the Cu(110)/Bi2Se3 monolayer contact was studied in ML-r2SCAN+rVV10, where its work of separation without relaxation equals 1.6 J/m^2.

Within ML-r2SCAN, Ag4Al2Mg [R-3m, #166] is found to have a predicted bandgap energy of 0.0 eV.

Within an ML model of the study of a defect (r2SCAN, against HSE06's band edges), Sb on Ge's site in Sr3Ge2As4 [P21/c] (remark: further charges may be stable) is found to have a ΔEf of the defect at midgap under optimal growth conditions for its formation of 0.7 eV.

Mg4SnSe8 [R-3m] was studied in ML-HSE06, where its predicted bandgap energy equals 0.0 eV.

N on O's site in K2ZnSnO3 [P213] (in the growth that favours it most) was studied in ML-r2SCAN with HSE06 band edges (remark: further charges may be stable), where its formation energy for EF in the middle of the band gap equals 2.5 eV.

Within ML-r2SCAN+rVV10, a film of Os(0001) on Mg-terminated MgB2(0001) (remark: this method failed a lab check) is found to have an ideal work of separation of 3.8 J/m^2.

Ba2Bi2Te5 [P-3m1, #164] was studied in ML-r2SCAN+rVV10 (remark: without LO-TO splitting), where its maximum zone-center phonon frequency (no LO-TO splitting) equals 145 1/cm.

the Nb3Rh/BeTe(001) metal-semiconductor junction was studied in ML-r2SCAN, where its specific interfacial energy equals 1.0 J/m^2.

Within ML-r2SCAN, the (31-1) Dy4O7Pd surface [C2/m, #12] (from the bulk band edges) (remark: 4f levels left out) is found to have an IP of 5.1 eV.

Within ML-r2SCAN+rVV10, MnNaS3Y [Cmcm, #63] is found to have a hole eff. mass of 4 m_e.

Within ML-r2SCAN+rVV10 with HSE06 band edges, monolayer PdS2 on VS2 (remark: this method failed a lab check) is found to have a ΦBn of 1.4 eV.

I4/mmm TiAl3(101) on P63mc BeO(11-20) was studied in ML-r2SCAN+rVV10 with HSE06 band edges (remark: this method failed a lab check), where its ΦBn equals 4.5 eV.